Au3NbSe4 (space group P-43m)
functional: ML-hybrid DFT (HSE06)
predicted band gap: 1.49 eV

Bi₆MgCa₂O₁₂ (space group I4/mmm)
functional: ML-hybrid DFT (HSE06)
predicted band gap: 1.53 eV

CoMgF₆ (space group P3̄1c)
functional: ML-hybrid DFT (HSE06)
predicted band gap: 3.64 eV

Bi₆Sr₁₃O₄ (space group P4/mmm)
functional: ML-hybrid DFT (HSE06)
predicted band gap: 0.82 eV

LiBeAsO4 (space group P21)
functional: ML-hybrid DFT (HSE06)
predicted band gap: 6.46 eV

Bi₂CdMgPd₂ (space group P4̄m2)
functional: ML-hybrid DFT (HSE06)
predicted band gap: 0.00 eV

Np₂SrCs₃O₉ (space group P3̄m1)
functional: ML-hybrid DFT (HSE06)
predicted band gap: 1.46 eV

SrYRuH6 (space group Cc)
functional: ML-hybrid DFT (HSE06)
predicted band gap: 0.79 eV

SnCoLi₄O₆ (space group C2)
functional: ML-hybrid DFT (HSE06)
predicted band gap: 3.05 eV

In₃HfCa₂O₉ (space group P1̄)
functional: ML-G0W0 with spin-orbit coupling
predicted band gap: 2.78 eV

MoCaCu₂O₆ (space group P2₁/c)
functional: ML-hybrid DFT (HSE06)
predicted band gap: 2.84 eV

Nb₂Sr₂N₅ (space group C2/m)
functional: ML-hybrid DFT (HSE06)
predicted band gap: 0.63 eV

SnCd₆Se₈ (space group F4̄3m)
functional: ML-hybrid DFT (HSE06)
predicted band gap: 1.07 eV

CoHo₃O₆ (space group Cmc2₁)
functional: ML-hybrid DFT (HSE06)
remark: 4f levels left out
predicted band gap: 3.07 eV

GaYBaS₄ (space group Aea2)
functional: ML-evGW0
predicted band gap: 4.10 eV

Au₂NiNb₄F₃₄ (space group C2/m)
functional: ML-hybrid DFT (HSE06)
predicted band gap: 2.76 eV

AlIn₁₅Te₈Se₁₆ (space group Cm)
functional: ML-HSEsol
predicted band gap: 1.92 eV

ScLa₃Se₆ (space group Cmc2₁)
functional: ML-hybrid DFT (HSE06)
predicted band gap: 2.61 eV

Ca₂K₂O₃ (space group I2₁3)
functional: ML-G0W0 with spin-orbit coupling
predicted band gap: 4.96 eV

Ni₂N₃O₃F₇ (space group P3̄c1)
functional: ML-hybrid DFT (HSE06)
predicted band gap: 3.08 eV

Tl₂Nb₃SbO₁₁ (space group P3₂21)
functional: ML-hybrid DFT (HSE06)
predicted band gap: 3.13 eV

Rh₃Ir₃Sn₂In₂S₄ (space group R3̄m)
functional: ML-hybrid DFT (HSE06)
predicted band gap: 0.00 eV

Ag(C₆H₆N₄)(PF₆) (space group P1̄)
functional: ML-evGW0
predicted band gap: 5.74 eV

AlHgCuSe₃ (space group P222₁)
functional: ML-hybrid DFT (HSE06)
predicted band gap: 1.10 eV